Machine-learning estimates, not calculations

Crystal	Symmetry	Case	Method	Remark	Result
c-boron monoarsenide	-	B-site vacancy complexed with a Re substitutional on B (VB–ReB)	ML-estimated HSE06	-	binding energy (positive if they attract) (between neutral defects) 2.26 eV
low quartz (silicon dioxide)	-	Cu in an interstitial position complexed with a N substitutional on O (Cu_i–N_O)	ML-predicted HSE06	-	binding energy (positive if they attract) (between neutral defects) 4.74 eV
rhombohedral perovskite lanthanum aluminum oxide	-	Ga substitutional on La complexed with a F substitutional on O (GaLa–FO)	surrogate HSE06	-	binding energy (positive if they attract) (between neutral defects) 1.04 eV
w-aluminium nitride	-	Li in an interstitial position complexed with a Li substitutional on Al (Li_i–Li_Al)	ML-predicted HSE06	-	binding energy (positive if they attract) (Li_Al(-2) + Li_i(+1) → Li_Al–Li_i(-1)) 2.01 eV
bixbyite In2O3	Ia-3	Na on In's site next to Ti on In's site	ML-HSE06	-	binding energy (positive if they attract) (Na_In(-2) + Ti_In(+1) → Na_In–Ti_In(-1)) 1.05 eV
zinc-blende GaAs	F-43m	S on As's site next to interstitial vanadium (V, which isn't a vacancy)	estimated HSE06	shallow levels aren't counted	transition level above valence band (+1/0) 1.11 eV
rutile stannic oxide	-	Y substitutional on Sn complexed with an I substitutional on O (YSn–IO)	surrogate HSE06	-	binding energy (positive if they attract) (between neutral defects) 2.95 eV
cubic Sc2O3	Ia-3	C on O's site next to Se on O's site	ML-predicted HSE06	-	binding energy (positive if they attract) (C_O(+1) + Se_O(0) → C_O–Se_O(+1)) 1.36 eV